# Properties predicted by machine learning for real and hypothetical materials (not calculations)

Q: What does ML-DFT (r2SCAN) give for CoZn5Al4 (space group P2/m)?
A: The resistivity times mean free path along best axis is 12 ×10⁻¹⁶ Ω m².

Q: What does ML-DFT (r2SCAN) give for Ti3PtAu (space group I4mm, #107)?
A: The resistivity times mean free path along best axis is 13 ×10⁻¹⁶ Ω m².